## a-Co0.57Zn0.43
ML-DFT (r2SCAN) results
remark: a learned potential made the glass
density: 8.4 g/cm^3